# Predictions of a model fitted to DFT (not simulated directly)

Calculations on amorphous aluminum hafnium lanthanum oxide (Al0.72Hf0.22La0.06O1.61) with ML-r2SCAN+rVV10 (remark: a learned potential made the glass) yield a Young's modulus of 145 GPa.
With ML-r2SCAN+rVV10 with HSE06 band edges, we obtain for the LiO (10-10)/ScAl3N4 (010) [wurtzite (11-20)] heterojunction a valence offset (film less substrate) of -0.2 eV.
With ML-r2SCAN with HSE06 band edges, we obtain for Tm on Ag's site in AgInS2 (space group I-42d) (in the growth that favours it most) (remark: further charges may be stable) a formation energy with Fermi level in mid gap of 1.2 eV.
With ML-HSE, we obtain for the zirconium cobalt nickel carbide Zr18CoNi2C12 (space group Imm2, no. 44) a predicted band gap of 0.0 eV.